Estimates, from a fitted model

Columns: ML-estimated melting point [kelvin]; ML-estimated Debye temperature [K]; ML-estimated formation enthalpy per atom [eV per atom]; ML-estimated thermal conductivity k [W/(m K)]; ML-estimated bulk modulus B [GPa]
PBi2 = 642 150 0.02 7.2 39
Tb5O4 = 2337 330 -2.83 7.9 120
Ca4Nb2O9 = 2262 530 -3.27 3.43 130
H5C2Br = 217 200 -0.16 2.11 7.6
Ru3.3Ge0.9Si0.1 = 1855 380 -0.11 11.2 270
CeGa = 1457 230 -0.65 5.1 57
Ti0.62Mn2.38 = 1484 450 -0.20 9.3 130
Se0.41Te0.59 = 633 150 -0.02 1.52 19
Al3Cr2Br9Cl6 = 536 160 -1.39 0.93 12
Pt2Ti (Fd-3m, no. 227) = 2041 300 -0.82 16.1 220
Hg2BiVO6 = 960 220 -1.42 1.06 60
Br4TeS = 402 120 -0.22 0.81 11
Nb9S2 = 1986 330 -0.42 4.52 190
O11Rb2V4 = 1045 330 -2.40 1.73 47
CaIn4Au = 868 190 -0.42 32.9 57
Ga2Rh3S2 = 1332 340 -0.67 11.7 130
KS2 = 628 210 -0.80 1.28 16
MgGaDy = 1420 340 -0.53 2.71 66
ReNaSe4 = 854 150 -0.48 1.43 22
ScBi = 1947 220 -0.89 22.9 60
Hg2SO5 = 829 190 -1.08 1.74 52
Cs2SeBr6 = 899 130 -1.08 0.498 14
Cs2SnAs2S6 = 793 180 -0.72 0.77 19
Zn2Ge (Fm-3m) = 795 310 -0.04 25.8 72
Hf2Pt = 2323 230 -0.89 12.5 170
Sn0.5Ag0.5 = 625 190 -0.01 55 62
Br12Cs2Fe2Pd = 605 120 -0.95 0.71 13
YbIr3 = 2095 220 -0.50 18.5 220
Cs4Pd2Pt3Br18 = 665 110 -0.95 0.56 14
PtPb2 = 908 150 -0.24 23.9 80
PrPPt3 = 1699 220 -1.05 10.6 150
Sb3SeBr9O6 = 455 140 -0.79 0.95 13